Surrogate-model predictions for possibly hypothetical materials (not simulated directly):

ML-r2SCAN predicts that W<sub>3</sub>N<sub>3</sub>Ru [P2<sub>1</sub>/m] has an interband imaginary permittivity ε″ at 1 eV of 27.
ML-HSE06 gives SrMnO2 [Pmmn] a predicted minimum direct band gap of 3.1 eV.
ML-r2SCAN gives Ti<sub>3</sub>Co<sub>9</sub>Te<sub>28</sub> [P-1] an average sound velocity of 2.3 km s⁻¹.
ML-r2SCAN+rVV10 predicts that CaLa<sub>2</sub>Te<sub>4</sub> [Fd-3m] has a bulk modulus under hydrostatic loading of 33 GPa.